Estimates for ideal, clean interfaces

Calculations on Pnma IrGe(011) on P63/mmc Tm(0001) with surrogate r2SCAN+rVV10 yield a work of separation of 4.09 J m-2.
Calculations on the zirconium(0001)/sodium(100) interface with surrogate r2SCAN+rVV10 yield a work of separation of 1.15 J m-2.